Estimated by a model fitted to DFT

HfB₂(10-11)/Ti(0001) interface / estimated r²SCAN+rVV10 / work of separation: 4.8 J/m²
YGa₂(0001)/hexagonal CdSe(0001)A interface / estimated r²SCAN+rVV10 (remark: this method failed a lab check: work of separation) / work of separation: 2.1 J/m²
BeO(10-10)/Mg₃Sb₂(0001) interface / estimated r²SCAN+rVV10 / work of separation: 1 J/m²
LaMg₂(100)/FePt(001) interface / estimated r²SCAN+rVV10 / work of separation: 3.4 J/m²
MoGe₂(001)/Co₂FeSi(110) interface / estimated r²SCAN+rVV10 / work of separation: 3.7 J/m²
TaB(010)/Hf(10-11) interface / estimated r²SCAN+rVV10 / work of separation: 5.1 J/m²
Fd-3m YIr2(110) on Fm-3m Na2Se(110) / estimated r²SCAN+rVV10 (remark: this method failed a lab check: work of separation) / work of separation: 1.3 J/m²
RhTe(10-10)/MnPd(101) interface / estimated r²SCAN+rVV10 / work of separation: 2.1 J/m²
CuAu(101) on Mo₂B(101) / estimated r²SCAN+rVV10 (remark: this method has passed no lab check, and failed one on pairs that react) / work of separation: 3.4 J/m²
TaN(11-20) [P-6m2]/Ge(111) interface / estimated r²SCAN+rVV10 (remark: this method failed a lab check: work of separation) / work of separation: 2.3 J/m²
Pm-3m TbHg(110) on I4/mmm Pa(101) / estimated r²SCAN+rVV10 / work of separation: 2.9 J/m²